Estimated by a model fitted to DFT

Fm-3m NiSi2(110) deposited on R-3m PtTe(0001) by ML-predicted r2SCAN+rVV10 => W_sep 0.71 J/m^2
Pm-3m LaPb3(110) deposited on Cmc2_1 BaZnF4(010) by ML-predicted r2SCAN+rVV10 (remark: this method failed a lab check: work of separation) => W_sep 0.62 J/m^2
P6_3/mmc BN(0001) deposited on R-3m RbLuO2(0001) by ML-predicted r2SCAN+rVV10 => W_sep 0.24 J/m^2
Pnnm Pd2B(010) deposited on P4/mmm Ba2Nb5O9(001) by ML-predicted r2SCAN+rVV10 => W_sep 1.44 J/m^2